Surrogate-model predictions

{"formula": "alpha-alumina", "sg": "R-3c", "case": "complex of a N dopant on an O site and the Li interstitial (N_O–Li_i)", "xc": "ML-estimated hybrid DFT (HSE06)", "binding energy (neutral pair from neutral constituents, positive means attraction) [eV]": 5.9}
{"formula": "HfO2", "sg": "Pca21", "case": "Be on Hf's site next to a vacancy of O", "xc": "ML-predicted hybrid DFT (HSE06)", "binding energy (neutral pair from neutral constituents, positive means attraction) [eV]": 7.03}
{"formula": "monoclinic zirconia", "sg": "P2_1/c", "case": "complex of a Nb dopant on a Zr site and a S dopant on an O site (Nb_Zr–S_O)", "xc": "ML-hybrid DFT (HSE06)", "binding energy (Nb_Zr^{+1} + S_O^{0} → (Nb_Zr-S_O)^{+1}, positive means attraction) [eV]": 0.21}
{"formula": "4H-SiC", "sg": "P63mc", "case": "Ag on Si's site next to Ga on Si's site", "xc": "ML-predicted hybrid DFT (HSE06)", "binding energy (neutral pair from neutral constituents, positive means attraction) [eV]": 0.44}